ML-r2SCAN and r2SCAN+rVV10 predicts that rhombohedral TbTlS$_2$ (R-3m, #166) has an optical anisotropy Δn of 0.110.
ML-r²SCAN gives tetragonal SmSeF (P4/nmm, #129) a valence-band hole effective mass within the ab plane of 0.38 m_e.
ML-r²SCAN gives triclinic C$_{16}$H$_{18}$Ge$_4$O$_4$ (P-1, #2) an electronic band gap at the r2SCAN level without SOC of 3.49 eV.
ML-r²SCAN gives orthorhombic BeZnSe$_2$ (Pna2$_1$, #33) (at 300 kelvin) a percent of heat-carrying phonon scattering due to four-phonon processes of 7.1.